| formula | space group | case | method | remark | result |
|---|---|---|---|---|---|
| Nb3Au on amorphous HfO2 with 4.5 O/nm² between them | - | - | ML-r2SCAN | a learned potential made the glass | unrelaxed work of separation 3.17 J/m² |
| cubic Ta(111)/6H SiC(10-10) | - | - | ML-r2SCAN+rVV10 with HSE06 band edges | this method failed a lab check | electron barrier 1.20 eV |
| stack of two AsI3 monolayers | - | - | ML-r2SCAN+rVV10 | this method failed a lab check | work of separation 0.209 J/m² |
| BeGaSbTe | Pmn2_1, no. 31 | - | ML-r2SCAN | - | electronic permittivity by r2SCAN 10.2 |
| InSb3S6 | P321, no. 150 | - | ML-r2SCAN+rVV10 | - | mean electron effective mass 0.52 electron masses |
| monoclinic Ca3WO6(010) grown on orthorhombic CaNb2O4(011) | - | - | ML-r2SCAN+rVV10 | this method failed a lab check | work of separation 1.78 J/m² |
| Mo | Im-3m, no. 229 | In as a dilute alloying solute | ML-r2SCAN | - | heat of solution from its element 0.84 eV |
| Ba0.5Pb0.5HfO3/Sr0.5Pb0.5Hf0.25Ti0.75O3 (substrate: PrScO3(001)) | - | - | an ML model of a dielectric-dependent hybrid with spin–orbit coupling | this method failed a lab check | electron barrier from the first layer into the second -1.10 eV |